Surrogate-model predictions

Calculations on rhombohedral B13C2(01-15) on top of tetragonal Sn(101) with surrogate r2SCAN+rVV10 yield a work of separation of 1.83 J/m².

Calculations on Pna21 ZnCl2(110) on Immm Li2PdO2(011) with surrogate r2SCAN+rVV10 yield a work of separation of 0.61 J/m².

With surrogate r2SCAN+rVV10, we obtain for the Os(0001)–C-terminated Ti3AlC(111) (antiperovskite type) interface (remark: this method has passed no lab check, and failed one on pairs that react) a work of separation of 5.76 J/m².

Calculations on orthorhombic Ni3B(001) on top of orthorhombic WTe2(001) with surrogate r2SCAN+rVV10 yield a work of separation of 1.38 J/m².

With surrogate r2SCAN+rVV10, we obtain for cubic Al(110) on top of orthorhombic BaBr2(001) (remark: this method failed a lab check: work of separation) a work of separation of 0.34 J/m².

Calculations on tetragonal NbRu(101) on top of cubic GaN(110) with surrogate r2SCAN+rVV10 (remark: this method failed a lab check: work of separation) yield a work of separation of 4.38 J/m².

Calculations on Fd-3m ScNi2(111) on Pa-3 CuS2(100) with surrogate r2SCAN+rVV10 yield a work of separation of 4.74 J/m².

With surrogate r2SCAN+rVV10, we obtain for hexagonal Lu(0001) on top of cubic CsAu(110) (remark: this method failed a lab check: work of separation) a work of separation of 1.53 J/m².

Calculations on tetragonal LiOH(001) on top of cubic GaAs(100) with surrogate r2SCAN+rVV10 yield a work of separation of 0.26 J/m².

With surrogate r2SCAN+rVV10, we obtain for I4/mcm Hf2Ge(112) on Pnma GdAlO3(110) (remark: this method failed a lab check: work of separation) a work of separation of 2.21 J/m².

With surrogate r2SCAN+rVV10, we obtain for Pm-3m TmTl(100) on P63/mmc PtSb(10-11) a work of separation of 3.4 J/m².

Calculations on trigonal SiTe2(0001) on top of tetragonal Si3Ge(210) [diamond structure (310)] with surrogate r2SCAN+rVV10 (remark: this method failed a lab check: work of separation) yield a work of separation of 1.2 J/m².

With surrogate r2SCAN+rVV10, we obtain for orthorhombic Mg2SiO4(101) on top of tetragonal CdGeAs2(100) a work of separation of 1.39 J/m².

Calculations on cubic ThP(100) on top of cubic CdSe(100) with surrogate r2SCAN+rVV10 (remark: this method failed a lab check: work of separation) yield a work of separation of 1.29 J/m².

With surrogate r2SCAN+rVV10, we obtain for R3m NiS(10-11) on I4/mmm NbGa3(112) a work of separation of 1.98 J/m².

Calculations on tetragonal WB(112) on top of tetragonal OsAl2(001) with surrogate r2SCAN+rVV10 (remark: this method failed a lab check: work of separation) yield a work of separation of 3.7 J/m².

With surrogate r2SCAN+rVV10, we obtain for tetragonal CoSn2(100) on top of cubic ScRh3(111) a work of separation of 2.67 J/m².

Calculations on tetragonal In(101) on top of tetragonal Nb3Si2(110) with surrogate r2SCAN+rVV10 yield a work of separation of 2.59 J/m².

With surrogate r2SCAN+rVV10, we obtain for cubic Ta3Al2C(100) on top of tetragonal Ba3SiO5(001) (remark: this method failed a lab check: work of separation) a work of separation of 1.91 J/m².

With surrogate r2SCAN+rVV10, we obtain for C2/m SrBi2O4(100) on I-42d CdSnAs2(110) a work of separation of 0.49 J/m².

Calculations on P63/mmc Ru(10-11) on P3121 GaPO4(0001) with surrogate r2SCAN+rVV10 (remark: this method failed a lab check: work of separation) yield a work of separation of 2.19 J/m².

Calculations on Pa-3 MgSe2(100) on Fm-3m NaCl(100) with surrogate r2SCAN+rVV10 yield a work of separation of 0.2 J/m².

Calculations on hexagonal Pm(0001) on top of hexagonal TiB2(0001) with surrogate r2SCAN+rVV10 yield a work of separation of 3.94 J/m².

Calculations on P-31m SrSb2O6(10-11) on R-3 MgTiO3(01-12) with surrogate r2SCAN+rVV10 yield a work of separation of 0.98 J/m².

Calculations on P63/mcm Ti5Si3(10-10) on Pnnm OsP2(010) with surrogate r2SCAN+rVV10 (remark: this method failed a lab check: work of separation) yield a work of separation of 3.8 J/m².

With surrogate r2SCAN+rVV10, we obtain for monoclinic ZrTe3(001) on top of rhombohedral Bi(0001) a work of separation of 0.4 J/m².

Calculations on cubic PbF2(110) on top of trigonal CaMg2Sb2(0001) with surrogate r2SCAN+rVV10 yield a work of separation of 0.99 J/m².

With surrogate r2SCAN+rVV10, we obtain for cubic LaRu2(100) on top of orthorhombic Y3GaO6(110) (remark: this method failed a lab check: work of separation) a work of separation of 1.67 J/m².

Calculations on cubic PdGa(100) on top of tetragonal VNi3(001) with surrogate r2SCAN+rVV10 yield a work of separation of 3.74 J/m².

Calculations on cubic CoAl(100) on top of cubic BaNbO3(100) with surrogate r2SCAN+rVV10 yield a work of separation of 4.76 J/m².

With surrogate r2SCAN+rVV10, we obtain for Fd-3m NdMg2(111) on Pmmn Ag3Sn(100) a work of separation of 1.97 J/m².

Calculations on hexagonal Ru7B3(10-10) on top of cubic Fe(110) with surrogate r2SCAN+rVV10 yield a work of separation of 4.74 J/m².